Machine-learning estimates for known or invented materials:

Formula & Symmetry & Case & Theory & Remark & Result \\
\hline
UZrMo$_{4}$ & P$\bar{1}$ & - & ML-DFT (r2SCAN) & - & plasma energy 3.60 eV \\
Ca2SeS & R3m & at 300 K & ML-r2SCAN+rVV10 & - & isotopically pure κ$_{ph}$ 5.9 W/mK \\
Ge$_{2}$V$_{2}$O$_{7}$ & C2/m & (010)-oriented surface & ML-r2SCAN+U & - & surface formation energy 0.93 J m⁻² \\
Ba3ErRu2O9 & P63/mmc & Ru on Er's site & ML-r2SCAN with HSE06 band edges & further charges may be stable; 4f levels left out & transition level ε(+/0) measured from the VBM 1.10 eV \\
NdYO$_{2}$(O$_{2}$) & Cm & - & ML-DFT (r2SCAN) & - & G 60 GPa \\
Mg$_{2}$CaTe$_{3}$ & P$\bar{3}$m1 & - & ML-DFT (r2SCAN) & - & total (electronic + ionic) dielectric constant 17.4 \\
Ag$_{2}$GaTe$_{3}$ & Cc & - & ML-DFT (r2SCAN) & - & electrical resistivity at 300 K 74 μΩ·cm \\
KHg$_{2}$AlSe$_{4}$ & I222 & boron substitutional on potassium & an ML model of the study of a defect (r2SCAN, against HSE06's band edges) & further charges may be stable & defect formation energy (DFE) with E$_{F}$ at the center of the band gap, under defect-favoring growth conditions 2.67 eV \\
La2Y2InBrO7 & P-4m2 & - & ML-r2SCANh & - & total (electronic + ionic) dielectric constant 15.9 \\
sodium metagallate (NaGaO$_{2}$) & I4$_{1}$/amd & - & ML-DD-RSH-CAM with spin-orbit coupling & - & predicted bandgap 6.07 eV \\
Dy$_{3}$SiB$_{5}$ & P$\bar{6}$2m & - & ML-DFT (PBEsol) & - & B$_{0}$ 149 GPa \\
amorphous Si20Te39Se41 & - & - & ML-r2SCAN+rVV10 & a learned potential made the glass & density (d) 4.31 g cm⁻³ \\
MgPd on AlGaN2(0001) & - & - & ML-DFT (r2SCAN) & - & interface energy E$_{int}$ 1.49 J m⁻² \\
Ag2CdSiTe2S2 & C2 & neutral S vacancy, S-rich & ML-r2SCAN+rVV10 & - & ΔE$_{f}$ 2.24 eV \\
LiZnRhF$_{6}$ & P$\bar{3}$1c & - & ML-DFT (r2SCAN) & - & average electron effective mass 8.2 m₀ \\
FeNi$_{4}$PdRh$_{6}$ & P4/mmm & - & ML-DFT (r2SCAN) & - & enthalpy of formation -0.01 eV atom⁻¹ \\
Ca$_{3}$Zn$_{2}$Ge$_{4}$ & C2/m & - & ML-DFT (r2SCAN) & - & enthalpy of formation -0.57 eV atom⁻¹ \\
MgMo$_{6}$O$_{12}$ & R$\bar{3}$ & - & ML-hybrid DFT (HSE06) & - & predicted bandgap 2.16 eV \\
monolayer h-BN on Bi(0001) & - & - & ML-r2SCAN+rVV10 with HSE06 band edges & this method failed a lab check & Schottky barrier Φ$_{n}$ 2.83 eV \\
CeHg$_{2}$F$_{8}$ & I$\bar{4}$2m & - & ML-DFT (r2SCAN) & - & average electron effective mass 43 m₀ \\
Fe–Mo–B metallic glass (69 at.% Fe, 9 at.% Mo and 22 at.% B) & - & - & ML-DFT (r2SCAN) & a learned potential made the glass & energy of formation 0.06 eV atom⁻¹ \\
Fm-3m AgBr(100) on Pca21 CoAsS(010) & - & - & ML-r2SCAN+rVV10 & this method failed a lab check & ideal work of separation 0.78 J m⁻² \\
La2CuSbO6 & P21/c & Zr on La's site, in the growth that favours it most & ML-r2SCAN with HSE06 band edges & further charges may be stable & formation energy with the Fermi level at midgap 2.05 eV \\
Gd2V2HgSe6O & P-1 & - & ML-r2SCAN+U & - & α$_{V}$/3 at 300 K 13.4 ppm/°C \\